## orthorhombic BeAl$_{2}$O$_{4}$ (beryllium aluminum oxide) (Imma), calculated at 300 K
ML-r2SCAN results
isotopically pure lattice thermal conductivity: 42 W/(m K)

## MgGeN$_{2}$(010) on a TlBr(110) substrate
ML-r2SCAN+rVV10 with HSE06 band edges results
valence offset (film less substrate): -0.37 eV

## amorphous Ga35La25Zn22Pd18 oxide
ML-r2SCAN+rVV10 results
remark: a learned potential made the glass
density: 5.81 g/cm³

## orthorhombic Ti$_{2}$Ni$_{2}$V(010) surface (Cmmm)
an ML model of the study of adsorption in HSE06 (starting from r2SCAN's structures) results
adsorption energy of N by HSE06: -2.53 eV

## In3Se (Imm2)
ML-r2SCAN+rVV10 results
estimated band gap: 0.00 eV

## orthorhombic Al$_{3}$Rh$_{2}$Ga$_{9}$ (Immm)
ML-r2SCAN results
estimated band gap: 0.00 eV

## amorphous Hf66Mo34 oxide
ML-r2SCAN results
remark: a learned potential made the glass
static dielectric constant: 16.7

## boron-oxygen-hydrogen glass (55 at.% B, 40 at.% O and 5 at.% H, mass density 2.197 g cm⁻³)
ML-r2SCAN+rVV10 results
remark: a learned potential made the glass
formation energy: -1.17 eV/atom

## Lu/diamond(001) Schottky junction
ML-r2SCAN results
interface energy: 1.78 J/m²

## 2L-SbTe$_{2}$
ML-r2SCAN+rVV10 results
remark: this method failed a lab check
work of separation: 0.362 J/m²

## amorphous W70Ca30 oxide
ML-r2SCAN+rVV10 results
remark: a learned potential made the glass
Young's modulus: 40.1 GPa

## triclinic In$_{3}$WN$_{5}$ (P-1)
ML-HSE06 results
electronic permittivity: 6.71

## trigonal Mg$_{3}$Bi$_{6}$O$_{11}$ (P-3m1), Mg vacancy migration, ion charge: 2, path: the easiest
ML-HSE06 on a learned potential's paths results
migration barrier: 1.94 eV

## tetragonal Ti$_{5}$Si$_{5}$O$_{4}$S(001) surface (P4/n)
ML-RPBE results
adsorption energy of S by RPBE: 0.14 eV

## a-B$_{0.5}$Tb$_{0.5}$O$_{1.09}$N$_{0.27}$/GaN interface
ML-r2SCAN with hybrid band edges results
remark: a learned potential made the glass; this method failed a lab check; 4f levels left out
electron barrier: 2.33 eV

## Y3Ge5 on GaSb(001)
ML-r2SCAN results
interface energy: 0.10 J/m²

## a-Hf$_{0.8}$Ti$_{0.2}$O$_{2}$/GaAs interface
ML-r2SCAN with hybrid band edges results
remark: a learned potential made the glass; this method failed a lab check
electron barrier: 1.52 eV

## amorphous SiO$_{2}$/HfO$_{2}$ with a mixed-oxide dipole layer (75% Zr, 25% P)
ML-r2SCAN results
remark: a learned potential made the glass; this method failed a lab check; the HfO2 is largely crystalline
threshold shift: -0.179 V

## Na2PbS2 (P-3m1), neutral Na vacancy, Na-rich
ML-r2SCAN+rVV10 results
defect formation energy: 2.64 eV

## hexagonal Sc (scandium) (P6$_{3}$/mmc), Ga in dilute solid solution
ML-r2SCAN results
heat of solution from its element: -1.26 eV

## Te$_{19.8}$La$_{8.6}$Ga$_{7.6}$O$_{64}$ glass
ML-HSE06 results
remark: a learned potential made the glass
estimated gap with tail states: 3.89 eV

## Cu2CdSiTe2Se2 (Fmm2), Pm on Cu's site
ML-DD-RSH-CAM results
remark: further charges may be stable; 4f levels left out
transition level above valence band (+1/0): 1.20 eV

## Rh3In (Pmma)
ML-r2SCAN results
bulk modulus: 212 GPa

## monoclinic Pd$_{2}$RuO$_{5}$(10-1) surface (C2/m)
ML-r2SCAN results
surface energy: 0.56 J/m²

## cubic VRuAs (F-43m), Se$_{\mathrm{As}}$
ML-r2SCAN with HSE06 band edges results
remark: further charges may be stable
transition level above valence band (+1/0): 1.15 eV

## tetragonal LaScGa$_{3}$ (I-4m2)
ML-r2SCAN results
estimated band gap: 0.00 eV

## orthorhombic Y$_{3}$CrSe$_{6}$ (Pnnm), P$_{\mathrm{Cr}}$, growth conditions most conducive to defect formation
ML-r2SCAN+rVV10 with HSE06 band edges results
remark: further charges may be stable
formation energy with Fermi level in mid gap: 1.23 eV

## rhombohedral ZnBeO$_{2}$(0001) surface (R-3m)
ML-r2SCAN+rVV10 results
ionization potential: 5.84 eV

## Y6BCl15 (Im-3m)
ML-r2SCAN+rVV10 results
plasma frequency: 1.04 eV

## Mg3Zr2Ti15ZnSn4 (P4/mmm)
ML-r2SCAN results
shear modulus: 49.0 GPa

## monoclinic Y$_{5}$GaSe$_{5}$ (C2/m)
ML-r2SCAN+rVV10 results
bulk modulus: 62 GPa

## hexagonal Ta$_{3}$Te$_{4}$(11-20) surface (P6$_{3}$/m)
ML-r2SCAN results
surface energy: 0.57 J/m²